Estimates, from a fitted model

For each compound: ML-estimated band gap [electron-volts]; ML-estimated volume per atom [Å³ per atom]; ML-estimated formation enthalpy [eV/atom]
RbRu3Br2.97F0.03Cl4 1.53 25.1 -0.85
Tl2Se3 1.08 28.1 -0.23
W0.8Ti0.2Se2 0.86 20.4 -0.68
Ba3SbS0.0092N0.9108O0.06 1.06 32.9 -1.07
Na3Cd4SiSb3As2 0.73 26.3 -0.29
LiY(CN2)2 4.41 12.93 -0.79
Pd0.15Pt0.85Se2 0.83 20.3 -0.35
Tl7Zn3As9P2S23 2.16 24.9 -0.36
DyTa0.99Sb0.01O4 5.04 12.36 -3.56
tetragonal Cd0.97Y0.03GeP2 (space group I-42d) 1.70 22.3 -0.19
stannite CdAg2SnSe4 0.99 27.3 -0.38
Ba3InP0.25As2.75 0.82 32.9 -1.11
SmScS3 1.98 21.4 -2.29
Ba2Ga2Se5 2.42 28.9 -1.52
MoTe0.18Se1.82 1.43 20.5 -0.72
CuBr1.98Cl0.02 1.56 25.8 -0.48